Estimated by a model fitted to DFT

Within ML-estimated HSE06, As on S's site next to N on S's site in 2H-MoS2 (P63/mmc) is found to have a Fermi-level-dependent binding energy at mid-gap of -0.13 eV.
Silver in place of one aluminum atom paired with a cobalt atom at an interstitial site in wurtzite AlN was studied in ML-predicted HSE06, where its binding energy (attraction positive) for Ag_Al(-2) + Co_i(+1) → Ag_Al–Co_i(-1) equals 1.69 eV.
The C_i-Li_i pair in diamond cubic Si (Fd-3m) was studied in ML-estimated HSE06, where its pair binding energy (C_i(-1) + Li_i(+1) + e⁻ → C_i–Li_i(-1)) equals 1.3 eV.
Ag at a Ga site next to a Ga atom occupying an As site in zinc-blende GaAs was studied in estimated HSE06, where its binding energy (positive if they attract) (Fermi level at mid-gap) equals 0.64 eV.
Interstitial Cr beside substitutional Y on the La sublattice in hexagonal La2O3 was studied in estimated HSE06, where its reaction energy gain for Y_La(0) + Cr_i(+1) → Y_La–Cr_i(+1) equals 0.27 eV.
The H_i-Mn_i complex in monoclinic ZrO2 (P21/c) was studied in ML-estimated HSE06, where its binding energy evaluated at mid-gap equals 0 eV.
Within ML-predicted HSE06, a single C interstitial and K at an interstitial site side by side in β-Si3N4 is found to have a pair binding energy at total charge +2 of -0.19 eV.
Within estimated HSE06, the Cu_i-O_i pair in β-Ga2O3 is found to have an energy lowering upon pairing, Cu_i(+1) + O_i(-1) → Cu_i–O_i(0) of 1.25 eV.
Fe replacing a Ti atom next to Nb on the Ti site in anatase TiO2 was studied in estimated HSE06, where its complex binding energy, Fe_Ti(+1) + Nb_Ti(+1) + h⁺ → Fe_Ti–Nb_Ti(+3) equals -0.03 eV.
C on Al's site next to Sc on Al's site in α-Al2O3 (R-3c) was studied in estimated HSE06, where its fixed-charge binding energy (q = +1) equals 0.57 eV.
Fe on Be's site next to interstitial Li in wurtzite BeO was studied in ML-HSE06, where its binding energy, neutral complex from neutral partners equals 2.45 eV.
Within ML-predicted HSE06, a vacancy left by a missing Ga atom next to the C interstitial in wurtzite GaN (P63mc) is found to have a binding energy of the complex formed via v_Ga(0) + C_i(+1) → v_Ga–C_i(+1) of 5.11 eV.
Within estimated HSE06, an interstitial H atom immediately neighbouring Hf on the Ge sublattice in SiGe, ordered as zinc blende (the real alloy is random) is found to have a binding energy (Fermi level at mid-gap) of 0.45 eV.
A single Nb atom replacing Al next to the Li interstitial in rhombohedral LaAlO3 was studied in ML-estimated HSE06, where its binding energy (positive if they attract) (Nb_Al(+2) + Li_i(+1) → Nb_Al–Li_i(+3)) equals -0.15 eV.
Within estimated HSE06, the Ag_Sc-Ni_Sc pair in C-type Sc2O3 is found to have a complex binding energy, Ag_Sc(-1) + Ni_Sc(0) → Ag_Sc–Ni_Sc(-1) of 0.7 eV.
Within ML-HSE06, Ge at an Y site beside a C atom occupying an O site in bixbyite Y2O3 is found to have a binding energy (positive if they attract) (C_O(-2) + Ge_Y(-1) → C_O–Ge_Y(-3)) of 0.68 eV.
The Y-on-W substitution adjacent to one Ba atom in place of a host W atom in 2H-WS2 was studied in ML-HSE06, where its binding energy (positive if they attract) (between neutral defects) equals 1.55 eV.
Al on In's site next to Be on In's site in bixbyite In2O3 was studied in ML-predicted HSE06, where its E_B (neutral) equals 0.15 eV.
Mg on Ga's site next to interstitial F in crystalline InGaZnO4, with Ga and Zn ordered in rows was studied in estimated HSE06, where its binding energy (positive if they attract) (Mg_Ga(0) + F_i(+1) → Mg_Ga–F_i(+1)) equals 1.01 eV.
Within estimated HSE06, Mg on Ge's site next to interstitial Cu in rutile GeO2 is found to have an energy released by the reaction Mg_Ge(-2) + Cu_i(+2) → Mg_Ge–Cu_i(0) of 2.3 eV.
A complex of B on the C site and Be substituting for Si in 3C-SiC was studied in ML-HSE06, where its association energy for B_C(+1) + Be_Si(0) + h⁺ → B_C–Be_Si(+2) equals 2.46 eV.
Within ML-predicted HSE06, one Li atom in an interstitial position and substitutional Pd on the Ge site side by side in diamond-cubic Ge (Fd-3m) is found to have a binding energy for Pd_Ge(-2) + Li_i(+1) → Pd_Ge–Li_i(-1) of 0.77 eV.
Within ML-estimated HSE06, Ba substituting for Zn paired with a single Ti atom replacing Zn at nearest-neighbour distance in zinc-blende ZnS is found to have a pair binding energy (Ba_Zn(0) + Ti_Zn(+1) → Ba_Zn–Ti_Zn(+1)) of 0.2 eV.
Within ML-predicted HSE06, the nearest-neighbour pair of interstitial F and one O atom in place of a host C atom in C (Fd-3m) is found to have a neutral complex dissociation energy of 5.83 eV.
The Na_Hf-Sr_Hf complex in polar orthorhombic HfO2 (Pca21) was studied in ML-predicted HSE06, where its complex binding energy, Na_Hf(0) + Sr_Hf(0) → Na_Hf–Sr_Hf(0) equals 1.28 eV.
Within ML-DFT-HSE06, interstitial vanadium neighboring interstitial Ni in 2H-tungsten(IV) selenide is found to have an Eb (positive = bound) for Niᵢ⁺¹ + vanadiumᵢ⁺² ⇌ (Niᵢ–vanadiumᵢ)⁺³ of -0.65 eV.
Within surrogate HSE06, substitutional P on the In sublattice beside substitutional B on the In sublattice in zinc-blende InP is found to have a charge-conserving binding energy for B_In(0) + P_In(+2) → B_In–P_In(+2) of 0.02 eV.
A complex of substitutional C on the N sublattice and Na substituting for Si in orthorhombic Si2N2O was studied in ML-estimated HSE06, where its binding energy of the -2 complex equals 0.84 eV.
A complex of the Ga interstitial and the Br_P substitutional defect at nearest-neighbour separation in zinc-blende GaP was studied in estimated HSE06, where its binding energy associated with Br_P(+2) + Ga_i(+1) → Br_P–Ga_i(+3) equals -0.65 eV.
A vacancy of Zn next to a vacancy of Zn in zinc-blende ZnTe was studied in ML-HSE06, where its fixed-charge binding energy for v_Zn(-2) + v_Zn(-1) → v_Zn–v_Zn(-3) equals -0.22 eV.
The Ge_Hf substitutional defect adjacent to C occupying one Si site in HfSiO4 (I41/amd) was studied in ML-predicted HSE06, where its association energy for C_Si(+2) + Ge_Hf(0) → C_Si–Ge_Hf(+2) equals 0.45 eV.
Within ML-estimated HSE06, K at an interstitial site directly beside W substituting for B in cubic BN is found to have a binding energy (positive if they attract) (W_B(0) + K_i(+1) → W_B–K_i(+1)) of 0.79 eV.